Neural-network predictions for materials that may not exist (not first-principles results)

[an ML model of a learned potential] amorphous Si21Se79: density = 3.43 g/cm³
[an ML model of a learned potential] a-SiO2–Al2O3–TiO2 (72.6 mol% SiO2, 19 mol% Al2O3, 8.3 mol% TiO2): density = 2.37 g/cm³